Surrogate-model predictions

1. orthorhombic HfSi (001) on half-Heusler YPtSb (110): ML-estimated r2SCAN+rVV10 (remark: this method failed a lab check: work of separation) work of separation 2.48 J/m²
2. cubic TaC (100) on hexagonal LiPd (101̄0): ML-estimated r2SCAN+rVV10 work of separation 2.44 J/m²
3. Sc (0001)/CaWO₄ (112) interface: ML-estimated r2SCAN+rVV10 (remark: this method failed a lab check: a work of adhesion's change between two substrates) work of separation 2.4 J/m²
4. rhombohedral RbNdS₂ (101̄4) on cubic BaO (100): ML-estimated r2SCAN+rVV10 work of separation 0.59 J/m²